Surrogate-model predictions

TiAl₃ (112)/Nb₃Sn (100) interface by surrogate r2SCAN+rVV10 -> work of separation W_sep 3.5 J/m2
Pnma SrZnO2(001) on P-6m2 GaSe(0001) by surrogate r2SCAN+rVV10 -> work of separation W_sep 0.4 J/m2
P63/m Ti3Se4(10-10) on Pm-3m LaMg(110) by surrogate r2SCAN+rVV10 -> work of separation W_sep 1.6 J/m2
P-3m1 MgO2H2(0001) on P-3m1 SnS2(0001) by surrogate r2SCAN+rVV10 -> work of separation W_sep 0.3 J/m2